Rough figures, taken from calculations and perturbed at random.

The short answer is that the approximate HSE06 metastable (+1/0) defect level above the top of the valence band for a C–vacancy defect pair (CAs–VAs) in gallium arsenide is about -0.46 eV.
As for InAlP₂(001) with an IrSi overlayer (remark: this method failed a lab check: a barrier's change between two contacts on one III–V crystal; this method failed a lab check: a barrier's change between two nitrides or other such compounds on Si or Ge), the Schottky barrier to the valence band with approximate r2SCAN with HSE06 band edges comes out at about 0.64 eV.
Modelling monolayer ZrNI stacked on monolayer Bi₂Te₂Se (remark: this method failed a lab check: barrier for holes) with approximate r2SCAN+rVV10 with HSE06 band edges, one finds that the hole barrier from Bi₂Te₂Se into ZrNI is 0.2 eV.
Question: For interstitial hydrogen at the interface of Si₀.₇₅Ge₀.₂₅ grown on (110)-oriented silicon (1.19 x 10^14 cm^-2) (remark: the alloy is an ordered stand-in), what is the energy to move the dopant from the silicon interior to the Si₀.₇₅Ge₀.₂₅ interior in approximate r²SCAN? Answer: about 0.00 eV.
The approximate HSE06 data give the binding energy for p-type limit, EF = Ev (isolated defects minus complex) for a Si–H defect pair (Si_N–Hᵢ) in β-silicon nitride as -1.15 eV.
Entry for Co₂MnSn(110) deposited on La₂Hf₂O₇(110) (remark: this method failed a lab check: a barrier's change between two metals on one substrate): approximate r2SCAN+rVV10 with HSE06 band edges Schottky barrier to the valence band = 4.0 eV.
This section concerns monolayer arsenene stacked on monolayer ZrNI, whose electron barrier from ZrNI into arsenene in approximate r2SCAN+rVV10 with HSE06 band edges is about 0.96 eV.
In this work, the segregation energy normalized by the number of defects for a Σ = 5 (310) grain boundary in iridium with a substitutional S solute occupying the roomy site at the approximate r2SCAN (VASP, on a learned potential's structure, cutoff ev: 450, mesh ang: 32) level is about -2.51 eV.
For Se replacing Ge or Si at the interface between Si₀.₅Ge₀.₅ and the Si(110) substrate (0.6 x 10^14 cm^-2) (remark: the alloy is an ordered stand-in), the ΔE_seg (bulk Si → interface) expected from approximate r²SCAN is about -0.02 eV.
Going by approximate r2SCAN+rVV10 with HSE06 band edges, the hole barrier from Y₂Si₂O₇ into MgV₂O₆ for the Y₂Si₂O₇(110)/MgV₂O₆(001) heterojunction should be 0.10 eV.
We consider interstitial F at the In₀.₅Al₀.₅P/In₀.₅Ga₀.₅P(001) interface (0.78 x 10^14 cm^-2), for which the approximate r²SCAN segregation energy from bulk In₀.₅Ga₀.₅P is -0.6 eV.
In the approximate r²SCAN description of the Au host with Pt solute at T = 850 K, the segregation energy at the most favourable site is -0.17 eV.
For reference, the approximate HSE06 binding energy for neutral pair from neutral constituents (isolated defects minus complex) for P on In's site next to S on P's site in zinc-blende InP (F-43m) is about 1.06 eV.
Entry for B in place of Al, Ga or In at the interface of In0.5Al0.5P on In0.5Ga0.5P(001) (1.55×10¹⁴ per cm²): approximate HSE06 energy change on moving the impurity from the interior of In₀.₅Ga₀.₅P to the interior of In₀.₅Al₀.₅P = -0.01 eV.
The predicted Schottky barrier to the valence band for NiAl(110) deposited on Sb₂AsS₂(20-1) (remark: this method failed a lab check: a barrier's change between two metals on one substrate), using approximate r2SCAN+rVV10 with HSE06 band edges, is 0.29 eV.
According to approximate r2SCAN+rVV10, the interface separation energy for I4/mcm V5Si3(100) on Pm-3m RuAl(100) equals 5.98 J/m².
Approximate r2SCAN with hybrid band edges | amorphous LuPO4 on 4H-SiC (remark: a learned potential made the glass; this method failed a lab check: barrier for electrons) | conduction band offset (CBO, LuPO₄ minus 4H-SiC) | 3.1 eV
